Estimated by a model fitted to DFT

R32 Ni3Se2(10-11) on Fm-3m SrCl2(111) by estimated r2SCAN+rVV10 (remark: this method failed a lab check: work of separation) -> ideal work of separation (W_sep) 0.42 J/m2
F-43m InP(100) on Fm-3m Rb2Te(110) by estimated r2SCAN+rVV10 -> ideal work of separation (W_sep) 0.74 J/m2